# Estimates from a network trained on simulations for materials that may not exist (not first-principles results)

| formula | symmetry | theory | result |
|---|---|---|---|
| rhombohedral Tm2Si4S5O4 | R-3m | ML-r2SCAN and r2SCAN+rVV10 | electronic contribution to the dielectric constant 4.46 |
| ZnIn2Te4 | I-4 | ML-r2SCAN meta-GGA | electronic contribution to the dielectric constant 8.6 |
| cubic Sc3Al5O12 | Ia-3d | ML-PBE0 | electronic contribution to the dielectric constant 3.45 |
| orthorhombic KSr3Sb2Cl | Pnma | ML-HSE06 hybrid DFT | electronic contribution to the dielectric constant 6.15 |
| LuMoO3 | Pnma | ML-HSE06 hybrid DFT | electronic contribution to the dielectric constant 5.26 |
| triclinic TeH20C13O6 | P1 | ML-r2SCAN meta-GGA | electronic contribution to the dielectric constant from r2SCAN 2.69 |
| rhombohedral Pb4SnSe5 | R-3m | ML-r2SCAN meta-GGA | electronic contribution to the dielectric constant from r2SCAN 20.3 |
| triclinic Y2Se2O7 | P-1 | ML-HSE06 hybrid DFT | electronic contribution to the dielectric constant 3.38 |
| Y2TiSnO7 | Imma | ML-r2SCAN meta-GGA | electronic contribution to the dielectric constant 4.59 |
| monoclinic Sr6As2PN | P21/c | ML-HSE06 hybrid DFT | electronic contribution to the dielectric constant 6.86 |
| HgCdO2 | P213 | ML-r2SCAN meta-GGA | electronic contribution to the dielectric constant from r2SCAN 5.31 |
| rhombohedral Ba2CaAl6O12 | R-3c | ML-HSE06 hybrid DFT | electronic contribution to the dielectric constant 2.79 |
| CsHF2 | I4/mcm | ML-r2SCAN meta-GGA | electronic contribution to the dielectric constant from r2SCAN 2.05 |
| monoclinic TlScS3 | Cc | ML-r2SCAN meta-GGA | electronic contribution to the dielectric constant from r2SCAN 7.43 |
| orthorhombic EuScO3 | Pnma | ML-HSE06 hybrid DFT | electronic contribution to the dielectric constant 4.29 |
| monoclinic Mn3H2F8 | C2/m | ML-PBEsol+U | electronic contribution to the dielectric constant 2.23 |